Compound, Method, Valence offset (film less substrate) [eV]
SrCaSn(100) (Pnma)/HfO2(100) (Pca2_1) stack, ML-r²SCAN+rVV10 with HSE06 band edges, 5.14
TlCl(110) (Pm-3m)/Sc2O3(100) (Ia-3) stack, ML-r²SCAN+rVV10 with HSE06 band edges, 1.44